Approximate values from a learned model for materials that may not exist

ML-r2SCAN meta-GGA run on orthorhombic Al2Ru3Ge (Cmmm, #65) finished: minimum unscreened plasma energy over polarizations = 6.23 eV
ML-r2SCAN+rVV10 run on Ta15Nb (Cmmm) finished: minimum unscreened plasma energy over polarizations = 7.35 eV